# Neural-network predictions for materials that may not exist

Calculations on PdSnP6 (space group C2/m) with ML-DFT-HSE06 yield a predicted band-gap energy of 0.00 eV.
Calculations on Cr3 S4 Te3 (space group #229) with ML-HSEsol yield a predicted band-gap energy of 0.00 eV.
With ML-DFT-HSE06, we obtain for Lu17 O36 V1 Zr6 (space group #1) a predicted band-gap energy of 1.62 eV.
Calculations on Al1 Ca2 O5 Sc1 (space group #46) with ML-DFT-HSE06 yield a predicted band-gap energy of 5.22 eV.
With ML-DFT-HSE06, we obtain for C10H18Cu2N4O10 (space group #2) a predicted band-gap energy of 3.87 eV.
With ML-GW (G₀W₀@r²SCAN), we obtain for ordered Ac2Se0.5S2.5 (space group #12) a predicted band-gap energy of 2.70 eV.
With ML-DFT-HSE06, we obtain for Ge1 O6 Ta2 (space group #62) a predicted band-gap energy of 3.26 eV.
Calculations on Ag1 Bi2 Na1 Se4 (space group #160) with ML-DFT-HSE06 yield a predicted band-gap energy of 1.03 eV.
Calculations on CaMnRuP2 (space group I-4m2) with ML-DFT-HSE06 yield a predicted band-gap energy of 0.00 eV.
With ML-DFT-HSE06, we obtain for Ag3 Br8 Pu1 (space group #166) a predicted band-gap energy of 0.00 eV.
Calculations on Cr1 La1 S3 (space group #62) with ML-DFT-HSE06 yield a predicted band-gap energy of 1.16 eV.
Calculations on F9 Gd1 Ge1 Sn1 (space group #14) with ML-DFT-HSE06 yield a predicted band-gap energy of 5.73 eV.
Calculations on CsHoCdTe3 (space group Cmcm) with ML-DFT-HSE06 (remark: 4f levels left out) yield a predicted band-gap energy of 2.21 eV.
Calculations on Cu2 Ge1 Pb1 Se4 (space group #31) with ML-DFT-HSE06 yield a predicted band-gap energy of 1.29 eV.
Calculations on Ti3Te3Se2S (space group P3m1) with ML-DFT-HSE06 yield a predicted band-gap energy of 0.00 eV.
Calculations on Au22 Hf6 Mg3 Y2 Zn3 (space group #194) with ML-DFT-HSE06 yield a predicted band-gap energy of 0.00 eV.
Calculations on Cl6 Ni1 Pd1 Tl2 (space group #2) with ML-DFT-HSE06 yield a predicted band-gap energy of 2.53 eV.
Calculations on Li1 Se2 (space group #205) with ML-DFT-HSE06 yield a predicted band-gap energy of 1.27 eV.
Calculations on Cd1 O6 Pb1 Pd2 (space group #146) with ML-DFT-HSE06 yield a predicted band-gap energy of 1.31 eV.
With ML-DFT-HSE06, we obtain for F8 Fe1 Li3 (space group #21) a predicted band-gap energy of 2.91 eV.
With ML-DFT-HSE06, we obtain for F2 I2 Pd1 Tl2 (space group #25) a predicted band-gap energy of 1.36 eV.
Calculations on Cr1 Ni3 S4 (space group #215) with ML-DFT-HSE06 yield a predicted band-gap energy of 0.04 eV.
Calculations on As1 Ga1 O6 Os1 (space group #149) with ML-DFT-HSE06 yield a predicted band-gap energy of 1.30 eV.
Calculations on Na1 S3 Zr2 (space group #164) with ML-DFT-HSE06 yield a predicted band-gap energy of 0.00 eV.